Estimated by a model fitted to DFT

{"formula": "P63/mmc Zr(0001) on P-6m2 WN(10-10)", "xc": "surrogate r2SCAN+rVV10", "interfacial work of separation [J/m^2]": 4.23}
{"formula": "LaTaO4(001) (P2_1/c) on YNiSb(110) (F-43m)", "xc": "surrogate r2SCAN+rVV10", "interfacial work of separation [J/m^2]": 1.31}